Estimates from a network trained on simulations for known or invented materials

[an ML model of a dielectric-dependent hybrid + spin-orbit coupling] CaSnO3/NaNbO3 on Ba0.5Sr0.5Sn0.25Ge0.75O3(001) (remark: this method failed a lab check): conduction band lineup (NaNbO3 measured from CaSnO3) = -1.0 eV
[an ML model of a dielectric-dependent hybrid + spin-orbit coupling] junction between SrHf0.75Ti0.25O3 and Ba0.5Pb0.5ZrO3 on a (001) KTa0.25Sb0.75O3 substrate (remark: this method failed a lab check): conduction band lineup (Ba0.5Pb0.5ZrO3 measured from SrHf0.75Ti0.25O3) = 0.1 eV
[an ML model of a dielectric-dependent hybrid + spin-orbit coupling] junction between PbHfO3 and CaSnO3 on a (001) SrZr0.5Ti0.5O3 substrate (remark: this method failed a lab check): conduction band lineup (CaSnO3 measured from PbHfO3) = -0.1 eV
[an ML model of a dielectric-dependent hybrid + spin-orbit coupling] SrZr0.25Hf0.75O3/PbZrO3 on LaYO3(001) (remark: this method failed a lab check): conduction band lineup (PbZrO3 measured from SrZr0.25Hf0.75O3) = -1.6 eV